Surrogate-model predictions for known or invented materials.

Si2TeO7 [P2/c] was studied in ML-r2SCAN+U, where its me* equals 0.74 m_e.